Machine-learning estimates, not calculations

With estimated DFT-HSE06, we obtain for Cd on Ga's site next to N on Ga's site in wurtzite GaN (P63mc) a complex binding energy ((Cd_Ga-N_Ga)⁺ formed from Cd_Ga⁻ + N_Ga²⁺, energy released on pairing) of 1.57 eV.
With estimated DFT-HSE06, we obtain for interstitial Li next to interstitial vanadium (V, which isn't a vacancy) in monoclinic HfO2 (P21/c) a complex binding energy ((Liᵢ-vanadiumᵢ)⁺ formed from Liᵢ⁺ + vanadiumᵢ⁰, energy released on pairing) of 0.19 eV.